ML-r2SCAN+rVV10 predicts that triclinic C16H14N6O (No. 2) has a hole eff. mass of 9 m₀.
ML-r2SCAN gives Cu at infinite dilution in hexagonal titanium (No. 194) a solution energy relative to the elemental solute of 0.4 eV.
ML-r2SCAN gives trigonal Sm2CF2 (No. 164) (remark: without LO-TO splitting) a highest optical phonon frequency at Γ of 509 cm⁻¹.
ML-r2SCAN with HSE06 band edges predicts that TiPt8 on c-BN(001) (remark: this method failed a lab check) has an electron Schottky barrier of 3.5 eV.
ML-r2SCAN with hybrid band edges predicts that amorphous Be0.9Er0.1O1.05 on InGaAs2 (remark: a learned potential made the glass; this method failed a lab check; 4f levels left out) has a conduction band discontinuity ΔEc (positive if higher in Be0.9Er0.1O1.05) of 3.8 eV.
ML-r2SCAN predicts that CaAl2 on top of diamond(110) has an interfacial energy γ of 3.7 J/m2.
ML-HSE06 gives tetragonal Lu3MgZrN5 (No. 139) a predicted energy band gap of 1.0 eV.
ML-r2SCAN+U gives the (102) surface of BiAl(SeO3)3 (P212121) (from the bulk band edges) a VBM depth below vacuum of 7.0 eV.